Estimated by a model fitted to DFT

surrogate r2SCAN+rVV10 predicts that the Rh2P(110) [Fm-3m]/V3Si(110) [Pm-3n] interface has a work of interfacial separation of 4.6 J/m².
surrogate r2SCAN+rVV10 gives the Ag2SeO4(011) [Fddd]/LaYO3(001) [Pnma] interface a work of interfacial separation of 1.5 J/m².
surrogate r2SCAN+rVV10 predicts that the Nb2GaC(0001) [P6_3/mmc]/Pt3Te4(0001) [R-3m] interface has a work of interfacial separation of 2.7 J/m².
surrogate r2SCAN+rVV10 predicts that the PbSe(100) [Fm-3m]/Cu2CdGeTe4(001) [I-42m] interface has a work of interfacial separation of 0.5 J/m².